# Estimates from a network trained on simulations for real and hypothetical materials (not first-principles results)

[ML-r2SCAN] In₂P (space group P6̄2m): vibrational free energy F_vib at T = 600 K = -218 meV per atom
[ML-r2SCAN] BaIn6 (space group I4/mmm): vibrational free energy F_vib at T = 600 K = -264 meV per atom